# ML estimates (not first-principles results)

At the ML-r²SCAN level, ZnSc6Te4 (Cmcm) shows a real part of the dielectric function at 633 nm of -0.4. According to ML-r²SCAN, tetragonal Y3Ni4RuRh3 (#87) has a real part of the dielectric function at 633 nm of -6.3. At the ML-r²SCAN level, SrZn3Ga2 (P6/mmm) shows a real part of the dielectric function at 633 nm of -14.5. According to ML-r²SCAN, tetragonal Sr3Sn2 (#127) has a real part of the dielectric function at 633 nm of 4.7. According to ML-r²SCAN, orthorhombic Ir3PtCu2 (#65) has a real part of the dielectric function at 633 nm of -23.2. According to ML-r²SCAN, hexagonal MgIrPt4 (#191) has a real part of the dielectric function at 633 nm of -15.1. According to ML-r²SCAN, Sc4SbTe2 (P3m1) has a real part of the dielectric function at 633 nm of 1.2. At the ML-r²SCAN level, trigonal Hf2Ta5ZnC4 (#164) shows a real part of the dielectric function at 633 nm of 2.6. According to ML-r²SCAN, rhombohedral SiPd4Al3 (#166) has a real part of the dielectric function at 633 nm of -4.9. According to ML-r²SCAN, rhombohedral Ti4NbCu2Te12 (#166) has a real part of the dielectric function at 633 nm of 5.0. According to ML-r²SCAN, Ca2Hf3Co7Ni5Rh (R-3m) has a real part of the dielectric function at 633 nm of -2.4. According to ML-r²SCAN, TiNb6Mo2 (C2/m) has a real part of the dielectric function at 633 nm of -4.1. At the ML-r²SCAN level, tetragonal LaCoRuP2 (#119) shows a real part of the dielectric function at 633 nm of 2.1. According to ML-r²SCAN, ZrSb3 (Pm-3m) has a real part of the dielectric function at 633 nm of -8.6. According to ML-r2SCAN+rVV10, Sn3Sb2As (I4/mmm) has a real part of the dielectric function at 633 nm of -33.6. According to ML-r2SCAN+rVV10, orthorhombic ScZrGe2 (#38) has a real part of the dielectric function at 633 nm of 6.9. According to ML-r²SCAN, orthorhombic SrBa5 (#65) has a real part of the dielectric function at 633 nm of -7.9. At the ML-r²SCAN level, NbPt4In (F-43m) shows a real part of the dielectric function at 633 nm of 9.4. According to ML-r²SCAN, trigonal ordered Hf0.5Ti0.5Fe2 (#164) has a real part of the dielectric function at 633 nm of -1.9. At the ML-r²SCAN level, tetragonal AlTa2Rh9 (#123) shows a real part of the dielectric function at 633 nm of 7.8. According to ML-r²SCAN, Sr2InSi2 (Cmmm) has a real part of the dielectric function at 633 nm of 1.3. At the ML-r²SCAN level, rhombohedral Au2Zn12Al5 (#166) shows a real part of the dielectric function at 633 nm of -29.9. According to ML-r²SCAN, tetragonal BaPtAu2Ge (#123) has a real part of the dielectric function at 633 nm of 3.9. According to ML-r²SCAN, tetragonal SrAgIn5 (#123) has a real part of the dielectric function at 633 nm of -21.6.